Surrogate-model predictions

Formula	Functional	Work of separation [J m⁻²]
SnO2(100) on an OsSb2(101) substrate	ML-predicted r2SCAN+rVV10	1.35
YPtSb(110) on a CuInS2(110) substrate	ML-predicted r2SCAN+rVV10	1.28